Machine-learning estimates, not calculations

According to estimated HSE06, a C_i interstitial next to a Ni_i interstitial in polar orthorhombic HfO2 has a binding energy (positive if they attract) (Fermi level at the conduction band's bottom) of 0.46 eV.